Formula, Space group, Functional, Mean electron mass [electron masses]
Cu2InSbO6, C2/c, ML-r2SCAN, 4.4
NH4GeOF3, No. 129, ML-r2SCAN+rVV10, 0.55
Sc6PuO12, No. 148, ML-r2SCAN, 24.5
HfTiP2O9, No. 1, ML-r2SCAN, 11.2
Cs2LiTaSe4, No. 70, ML-r2SCAN+rVV10, 1.70
AgMgBr3, No. 148, ML-r2SCAN, 0.28
Sn2VCl6, No. 14, ML-r2SCAN+U+rVV10, 1.12
Nb2S9, P-1, ML-r2SCAN+rVV10, 2.14
ZnP2, Pa-3, ML-r2SCAN, 0.45
BeGeO3, No. 161, ML-r2SCAN, 0.38
Sm2S2(CN2), No. 164, ML-r2SCAN, 0.89
TiO(CrO4), No. 15, ML-r2SCAN, 1.46